Surrogate-model predictions

* orthorhombic Ti₉Se₂ (010)/orthorhombic PdSi (101): ML-estimated r2SCAN+rVV10 work per unit area to separate the interface into two free surfaces 2.3 J/m²
* P63/mcm Sc5Si3(10-10) on F-43m ZnSe(110): ML-estimated r2SCAN+rVV10 (remark: this method failed a lab check: work of separation) work per unit area to separate the interface into two free surfaces 1.9 J/m²
* Fm-3m Ag(111) on P63/mcm Ti5Si3(0001): ML-estimated r2SCAN+rVV10 work per unit area to separate the interface into two free surfaces 2.4 J/m²
* cubic CoSi₂ (111)/hexagonal ZnS (0001)B: ML-estimated r2SCAN+rVV10 (remark: this method failed a lab check: work of separation) work per unit area to separate the interface into two free surfaces 1 J/m²
* orthorhombic IrSi (010)/trigonal PtSe₂ (0001): ML-estimated r2SCAN+rVV10 work per unit area to separate the interface into two free surfaces 1.4 J/m²
* rhombohedral KSmS₂ (0001)/β-Zr₂N₂S (0001): ML-estimated r2SCAN+rVV10 work per unit area to separate the interface into two free surfaces 0.3 J/m²
* B2 ErMg (100)/hexagonal WC (10-10): ML-estimated r2SCAN+rVV10 work per unit area to separate the interface into two free surfaces 4 J/m²
* tetragonal NbAs (101)/trigonal BaZnO₂ (10-10): ML-estimated r2SCAN+rVV10 (remark: this method failed a lab check: work of separation) work per unit area to separate the interface into two free surfaces 2.1 J/m²
* TaN (10-10) [P-6m2]/rhombohedral SrSn₂As₂ (0001): ML-estimated r2SCAN+rVV10 work per unit area to separate the interface into two free surfaces 0.5 J/m²
* P63/mmc MoSe2(0001) on R-3m Ba3As2O8(0001): ML-estimated r2SCAN+rVV10 work per unit area to separate the interface into two free surfaces 0.3 J/m²
* hexagonal ScTe (10-10)/hexagonal NbSi₂ (10-11): ML-estimated r2SCAN+rVV10 work per unit area to separate the interface into two free surfaces 1.1 J/m²
* monoclinic Ta₆S (10-1)/bcc W (110): ML-estimated r2SCAN+rVV10 work per unit area to separate the interface into two free surfaces 4.8 J/m²